According to ML-DD-r²SCANH with spin-orbit coupling, rubidium niobate (RbNbO3) (No. 36) has an estimated energy band gap of 5.1 eV.

According to ML-evGW0, Sr2Mg5Zn2Sn2Te4Se9 (No. 2) has an estimated energy band gap of 2.5 eV.

According to ML-HSEsol, CdIn16Ge7Te32 (No. 82) has an estimated energy band gap of 1.1 eV.

At the ML-DD-r²SCANH with spin-orbit coupling level, CaLaMoPO8 (No. 3) shows an estimated energy band gap of 6.0 eV.

At the ML-HSE06 level, Sr8In3N8 (No. 12) shows an estimated energy band gap of 0.0 eV.

According to ML-HSE06, C20H22MnN8O6 (No. 2) has an estimated energy band gap of 3.1 eV.

At the ML-HSE06 level, NbTlS2O2 (P1) shows an estimated energy band gap of 1.8 eV.

According to ML-DD-RSH-CAM with spin-orbit coupling, double perovskite Sr2CdTeO6 has an estimated energy band gap of 5.1 eV.